Surrogate-model predictions

When Fm-3m GeTe(110) on P4mm PbTiO3(100) is calculated with surrogate r2SCAN+rVV10, the work of separation is 0.6 J/m².
We ran surrogate r2SCAN+rVV10 on orthorhombic palladium monosilicide (011) with an orthorhombic palladium monogermanide (011) overlayer and found that its work of separation is 2.65 J/m².
When Fd-3m LaNi2(111) on Pm-3m FeNi3(111) is calculated with surrogate r2SCAN+rVV10, the work of separation is 3.24 J/m².
When Fm-3m Al(111) on Pbam Ti9Se2(010) is calculated with surrogate r2SCAN+rVV10, the work of separation is 2.04 J/m².
We ran surrogate r2SCAN+rVV10 on hexagonal InGaO<sub>3</sub>(11-20) with a cubic silver bromide (100) overlayer and found that its work of separation is 0.99 J/m².
When bcc molybdenum(100) with a perovskite Ti<sub>3</sub>AlC(100) overlayer is calculated with surrogate r2SCAN+rVV10, the work of separation is 4.48 J/m².
We ran surrogate r2SCAN+rVV10 on ε-GaSe(0001) with a hexagonal sodium arsenide (0001) overlayer and found that its work of separation is 0.3 J/m².
We ran surrogate r2SCAN+rVV10 on hexagonal titanium(10-10) with a tetragonal Nb<sub>3</sub>Si<sub>2</sub>(111) overlayer and found that its work of separation is 4.68 J/m².